Surrogate-model predictions

ML-r2SCAN+rVV10 gives Pbcn CaNb2O6(010) on Ama2 Sr2SnS4(100) a work of separation W_sep of 0.58 J/m².